Po<sub>2</sub>Te [C2] by ML-hybrid DFT (HSE06) → estimated band gap 0.39 eV
Gd<sub>3</sub>CdAlS<sub>7</sub> [P-3m1] by ML-DFT (r2SCAN) (remark: without LO-TO splitting) → ω<sub>max</sub>(Γ) 445 cm^-1
CePtIn<sub>4</sub> [Cmcm] by ML-DFT (r2SCAN) → plasma frequency 3.42 eV
Sm<sub>3</sub>YPt<sub>4</sub>O<sub>14</sub> [R-3m], H interstitial by ML-DD-RSH-CAM (remark: further charges may be stable; 4f levels left out) → donor level (+1/0) above E<sub>v</sub> 2.65 eV
chromium trioxide [Cmcm] by ML-DFT (r2SCAN) → high-frequency dielectric constant 4.47
Ir5Pd2 [R-3m] by ML-DFT (r2SCAN) → K<sub>0</sub> 310 GPa
DyHfN2Cl [P3m1] by ML-DFT (r2SCAN) → electronic part of the relative permittivity at the r²SCAN level 5.67
Ti<sub>3</sub>Ni<sub>4</sub>As<sub>4</sub> [P-43m], Ag dopant on a Ti site by ML-hybrid DFT (HSE06) (remark: further charges may be stable) → donor level (+1/0) above E<sub>v</sub> 0.16 eV
MgAl2SnP4 [Pc], (010) surface by ML-DFT (r2SCAN) → E<sub>ads</sub>(C) from r2SCAN 3.60 eV
Cu<sub>2</sub>CdGeSe<sub>4</sub>(001) on RbYTe<sub>2</sub>(10-14) (R-3m), fit 2 by ML-r2SCAN+rVV10 with HSE06 band edges → valence band offset of the film with respect to the substrate -0.16 eV
SrCa<sub>2</sub>F<sub>6</sub> [P-6] by ML-DFT (r2SCAN) → high-frequency dielectric constant 2.29
Nb<sub>6</sub>Tc<sub>7</sub>Al [R-3], (13-41) face by ML-DFT (r2SCAN) → surface energy σ 3.08 J m-2